monoclinic ordered CuGaTe₁.₅Se₀.₅ (#5), at 300 K by ML-r2SCAN+rVV10 → upper cut-off frequency enclosing 90% of the integrated spectral thermal conductivity κ(ω) 76 1/cm
orthorhombic Li₂PdS₂ (#71), at 300 K by ML-r²SCAN → upper cut-off frequency enclosing 90% of the integrated spectral thermal conductivity κ(ω) 162 1/cm
orthorhombic Ca₄CrTaO₈ (#65), at 300 K by ML-r2SCAN+U → upper cut-off frequency enclosing 90% of the integrated spectral thermal conductivity κ(ω) 378 1/cm
monoclinic SrTi₂O₅ (#15), at 300 K by ML-r²SCAN → upper cut-off frequency enclosing 90% of the integrated spectral thermal conductivity κ(ω) 386 1/cm
botallackite (Cu₂(OH)₃Cl), at 300 K by ML-r2SCAN+rVV10 → upper cut-off frequency enclosing 90% of the integrated spectral thermal conductivity κ(ω) 162 1/cm
NaCd4Ga2AgSe8 (I-42m), at 300 K by ML-r²SCAN → upper cut-off frequency enclosing 90% of the integrated spectral thermal conductivity κ(ω) 73.7 1/cm
monoclinic Ba₆CoSe₅ (#12), at 300 K by ML-r2SCAN+rVV10 → upper cut-off frequency enclosing 90% of the integrated spectral thermal conductivity κ(ω) 77 1/cm
rhombohedral Ba₂CaLa₆O₁₂ (#167), at 300 K by ML-r²SCAN → upper cut-off frequency enclosing 90% of the integrated spectral thermal conductivity κ(ω) 205 1/cm
rhombohedral ordered CaTe₀.₅S₀.₅ (#166), at 300 K by ML-r2SCAN+rVV10 → upper cut-off frequency enclosing 90% of the integrated spectral thermal conductivity κ(ω) 137 1/cm
rhombohedral Ba₆Zn₅O₁₅ (#155), at 300 K by ML-r2SCAN+U → upper cut-off frequency enclosing 90% of the integrated spectral thermal conductivity κ(ω) 134 1/cm
monoclinic Sr₃CuIr₂ClO₆ (#4), at 300 K by ML-r²SCAN → upper cut-off frequency enclosing 90% of the integrated spectral thermal conductivity κ(ω) 193 1/cm
trigonal YTiTaO₆ (#163), at 300 K by ML-r²SCAN → upper cut-off frequency enclosing 90% of the integrated spectral thermal conductivity κ(ω) 186 1/cm
PrZn6H15O15 (Pma2), at 300 K by ML-r²SCAN → upper cut-off frequency enclosing 90% of the integrated spectral thermal conductivity κ(ω) 105 1/cm
monoclinic TlFeF₅ (#15), at 300 K by ML-r2SCAN+U → upper cut-off frequency enclosing 90% of the integrated spectral thermal conductivity κ(ω) 368 1/cm
RuSiO5 (C2/c), at 300 K by ML-r²SCAN → upper cut-off frequency enclosing 90% of the integrated spectral thermal conductivity κ(ω) 264 1/cm
monoclinic Ca₂NdTaO₆ (#14), at 300 K by ML-r²SCAN → upper cut-off frequency enclosing 90% of the integrated spectral thermal conductivity κ(ω) 238 1/cm
BaCuTlF7 (C2/c), at 300 K by ML-r²SCAN → upper cut-off frequency enclosing 90% of the integrated spectral thermal conductivity κ(ω) 171 1/cm
orthorhombic BaSm₂O₄ (#62), at 300 K by ML-r²SCAN → upper cut-off frequency enclosing 90% of the integrated spectral thermal conductivity κ(ω) 140 1/cm
YEr3Mn4Te4Se12 (Cmcm), at 300 K by ML-r2SCAN+U → upper cut-off frequency enclosing 90% of the integrated spectral thermal conductivity κ(ω) 93 1/cm
Mn5V3SbS6O9 (P-4n2), at 300 K by ML-r2SCAN+U → upper cut-off frequency enclosing 90% of the integrated spectral thermal conductivity κ(ω) 143 1/cm
monoclinic KPrSiS₄ (#4), at 300 K by ML-r2SCAN+rVV10 → upper cut-off frequency enclosing 90% of the integrated spectral thermal conductivity κ(ω) 126 1/cm
monoclinic NaFeF₅ (#15), at 300 K by ML-r2SCAN+U → upper cut-off frequency enclosing 90% of the integrated spectral thermal conductivity κ(ω) 425 1/cm
rhombohedral ordered Cd₀.₅Zn₀.₅Se (#160), at 300 K by ML-r2SCAN+rVV10 → upper cut-off frequency enclosing 90% of the integrated spectral thermal conductivity κ(ω) 85 1/cm
orthorhombic BaTm₂Te₄ (#63), at 300 K by ML-r2SCAN+rVV10 → upper cut-off frequency enclosing 90% of the integrated spectral thermal conductivity κ(ω) 91 1/cm
tetragonal Sr₂PH (#129), at 300 K by ML-r2SCAN+rVV10 → upper cut-off frequency enclosing 90% of the integrated spectral thermal conductivity κ(ω) 134 1/cm
cubic Ca₄Ge₃PbS₃O₈ (#216), at 300 K by ML-r2SCAN+rVV10 → upper cut-off frequency enclosing 90% of the integrated spectral thermal conductivity κ(ω) 228 1/cm
RbAsSeS5 (Pbcn), at 300 K by ML-r2SCAN+rVV10 → upper cut-off frequency enclosing 90% of the integrated spectral thermal conductivity κ(ω) 119 1/cm
Ti6Ga10Ge4O35 (R3), at 300 K by ML-r²SCAN → upper cut-off frequency enclosing 90% of the integrated spectral thermal conductivity κ(ω) 149 1/cm
orthorhombic Cs₅U₂S₄Cl₉ (#71), at 300 K by ML-r2SCAN+rVV10 → upper cut-off frequency enclosing 90% of the integrated spectral thermal conductivity κ(ω) 59.2 1/cm
Sc3InCo4O12 (R-3), at 300 K by ML-r2SCAN+U → upper cut-off frequency enclosing 90% of the integrated spectral thermal conductivity κ(ω) 219 1/cm
gillardite (Cu₃Ni(OH)₆Cl₂), at 300 K by ML-r²SCAN → upper cut-off frequency enclosing 90% of the integrated spectral thermal conductivity κ(ω) 133 1/cm
monoclinic PdGeO₃ (#15), at 300 K by ML-r2SCAN+U → upper cut-off frequency enclosing 90% of the integrated spectral thermal conductivity κ(ω) 174 1/cm